compound; symmetry; system; method; remark; defect's formation energy in mid-gap, under the growth that favours it [eV]
TlCuMnS2; P21/m; H interstitial defect (H_i); an ML model of the study of a defect (r2SCAN, against HSE06's band edges); further charges may be stable; 1.57